CrSn$_{6}$ (#63) was studied in ML-r²SCAN, where its product of bulk resistivity and mean free path (ρ$_{0λ}$) along the optimal axis equals 17.3 ×10⁻¹⁶ Ω m².
Within ML-r²SCAN, Mo$_{2}$B$_{3}$ (#63) is found to have a product of bulk resistivity and mean free path (ρ$_{0λ}$) along the optimal axis of 7.4 ×10⁻¹⁶ Ω m².
Within ML-r²SCAN, Y2TiCu (P21/m) is found to have a product of bulk resistivity and mean free path (ρ$_{0λ}$) along the optimal axis of 27.2 ×10⁻¹⁶ Ω m².
Within ML-r²SCAN, V$_{12}$AlGe$_{3}$ (#47) is found to have a product of bulk resistivity and mean free path (ρ$_{0λ}$) along the optimal axis of 14.1 ×10⁻¹⁶ Ω m².
Ti6Co5Mg (Immm) was studied in ML-r²SCAN, where its product of bulk resistivity and mean free path (ρ$_{0λ}$) along the optimal axis equals 16.5 ×10⁻¹⁶ Ω m².
Within ML-r²SCAN, La$_{3}$AlZn$_{8}$ (#160) is found to have a product of bulk resistivity and mean free path (ρ$_{0λ}$) along the optimal axis of 21.2 ×10⁻¹⁶ Ω m².
Within ML-r²SCAN, Sr$_{6}$Mg$_{5}$In (#65) is found to have a product of bulk resistivity and mean free path (ρ$_{0λ}$) along the optimal axis of 19.3 ×10⁻¹⁶ Ω m².
Ir$_{2}$PdMg$_{4}$ (#139) was studied in ML-r²SCAN, where its product of bulk resistivity and mean free path (ρ$_{0λ}$) along the optimal axis equals 16.6 ×10⁻¹⁶ Ω m².
Sc2Nb3AsIrC (P63/mmc) was studied in ML-r²SCAN, where its product of bulk resistivity and mean free path (ρ$_{0λ}$) along the optimal axis equals 16.9 ×10⁻¹⁶ Ω m².
Sr$_{3}$Y$_{3}$Ge$_{4}$ (#125) was studied in ML-r²SCAN, where its product of bulk resistivity and mean free path (ρ$_{0λ}$) along the optimal axis equals 58.7 ×10⁻¹⁶ Ω m².
Cs$_{2}$NiAg$_{3}$S$_{3}$ (#164) was studied in ML-r²SCAN, where its product of bulk resistivity and mean free path (ρ$_{0λ}$) along the optimal axis equals 63.8 ×10⁻¹⁶ Ω m².
Within ML-r²SCAN, Tl3AgCa4 (Pmmm) is found to have a product of bulk resistivity and mean free path (ρ$_{0λ}$) along the optimal axis of 12.2 ×10⁻¹⁶ Ω m².
Ir2O3F (P321) was studied in ML-r²SCAN+U, where its product of bulk resistivity and mean free path (ρ$_{0λ}$) along the optimal axis equals 34.5 ×10⁻¹⁶ Ω m².
Within ML-r²SCAN, RuIr3 (P4/mmm) is found to have a product of bulk resistivity and mean free path (ρ$_{0λ}$) along the optimal axis of 4.52 ×10⁻¹⁶ Ω m².
AgB$_{2}$Te$_{2}$ (#12) was studied in ML-r²SCAN, where its product of bulk resistivity and mean free path (ρ$_{0λ}$) along the optimal axis equals 25.2 ×10⁻¹⁶ Ω m².
Within ML-r²SCAN, MgTa2V (P4/mmm) is found to have a product of bulk resistivity and mean free path (ρ$_{0λ}$) along the optimal axis of 9.4 ×10⁻¹⁶ Ω m².